formula & symmetry & case & theory & remark & result \\
\hline
Zr(0001)–Al2O3(11−20) (corundum type) interface & - & - & ML-r2SCAN+rVV10 with HSE06 band edges & - & Schottky barrier height for electrons 2.76 eV \\
La2AlCrS6 & P21/c, monoclinic & - & ML-r2SCAN & - & hole effective mass 1.02 mₑ \\
monolayer MoSSe (Se side down) on TiTe2 & - & - & ML-r2SCAN+rVV10 with HSE06 band edges & this method failed a lab check & Schottky barrier height for electrons 1.32 eV \\
UReB4 & Pbam, orthorhombic & (010) slab & ML-r2SCAN & - & workfunction 4.18 eV \\
Ba4Mn3VO12 & Cmcm, orthorhombic & - & ML-r2SCAN+U+rVV10 & - & bulk modulus B 112 GPa \\
Ba2ZnBi2(010) [Ibam] deposited on BaTiO3(11-20) [R3m] & - & - & ML-r2SCAN+rVV10 with HSE06 band edges & - & E_v(film) - E_v(substrate) 3.72 eV \\
Ho2Cu(SO4)2(IrO3)2 & P-1, triclinic & (001) slab, from the bulk band edges & ML-HSE06 & 4f levels left out & IP 7.65 eV \\
Hf5Sn7O24 & P1, triclinic & - & ML-r2SCAN & without LO-TO splitting & highest Γ-point phonon frequency 780 cm-1 \\
Mg6B5O15 & C2 & - & ML-r2SCAN+U & - & electron effective mass 12.9 mₑ \\
P4O7Te & P-1 & (001) surface & ML-r2SCAN+rVV10 & - & IP 6.22 eV \\
ScMg2CSb & P4/mmm, tetragonal & (103) slab & ML-r2SCAN & - & workfunction 3.41 eV \\
Cr(110)/monolayer ZrNCl contact & - & - & ML-r2SCAN+rVV10 with HSE06 band edges & this method failed a lab check & Schottky barrier height for electrons -0.08 eV \\
Ta2V3Ge & R-3m, rhombohedral & (01-12) slab & ML-r2SCAN & - & workfunction 4.13 eV \\
As2SeS2 & C2/m, monoclinic & - & ML-HSE06 & - & ε_∞ 11.0 \\
LuMn2Ni2PtPb2 & P312, trigonal & - & ML-r2SCAN & - & formation enthalpy -0.31 eV atom⁻¹ \\
VN(100)/monolayer Bi2Se3 contact & - & - & ML-r2SCAN+rVV10 & - & W_ad (unrelaxed) 0.56 J m⁻² \\
melt-quenched amorphous Ta0.69Y0.31O2.19 & - & - & ML-r2SCAN & a learned potential made the glass & static relative permittivity 18.8 \\
Fr3Cs9S4F28 & P3m1, trigonal & - & ML-r2SCAN+rVV10 & - & electron effective mass 8.0 mₑ \\
ZrCu2Sb2 & Pnma, orthorhombic & - & ML-HSE06 & - & predicted band gap 0.00 eV \\
NaHfSe2 & R-3m, rhombohedral & - & ML-PBEsol + spin-orbit coupling & - & room-temperature resistivity 62 μΩ cm \\
NaIn2SiSe5 & C2/m, monoclinic & - & ML-TASK & - & predicted band gap 2.16 eV \\
Ca3Ti14Te8Se23 & Cmme, orthorhombic & - & ML-r2SCAN+rVV10 & - & shear modulus G 19.7 GPa \\
Ga4CuSi4PtAu4 & P1 & - & ML-r2SCAN & - & shear modulus G 30.8 GPa \\
Li6PS5At & Cc, monoclinic & V(S)^0, sulfur chemical potential at its upper limit & ML-r2SCAN+rVV10 & - & E_f 1.63 eV \\
CaIr4Zn8 & I4/m, tetragonal & - & ML-r2SCAN & - & formation enthalpy -0.32 eV atom⁻¹ \\
Y7Zn7InSi16Mo & P-3m1, trigonal & (10-11) slab & ML-r2SCAN & - & r²SCAN ΔE_ads(C) 2.63 eV \\
Y6TiCo2GeO16 & Amm2, orthorhombic & (131) slab, from the bulk band edges & ML-HSE06 & - & IP 6.82 eV \\
Nb2PdAl3 & P63/mmc, hexagonal & (0001) slab & ML-r2SCAN & - & workfunction 4.22 eV \\
interface of Si0.6875Ge0.3125 with Si0.1875Ge0.8125 grown on Ge(001) & - & - & ML-HSE06 + spin-orbit coupling & this method failed a lab check & E_c(second layer) - E_c(first layer) 0.51 eV \\
AgCrCu4 & P63/mmc, hexagonal & - & ML-r2SCAN & - & predicted band gap 0.00 eV \\
CaCd2O3 & Imm2, orthorhombic & - & ML-r2SCAN & - & static dielectric constant 9.0 \\
P-43m Cu3VSe4(110) on P21/c BaO2H2(001), fit 2 & - & - & ML-r2SCAN+rVV10 with HSE06 band edges & - & E_v(film) - E_v(substrate) 2.23 eV \\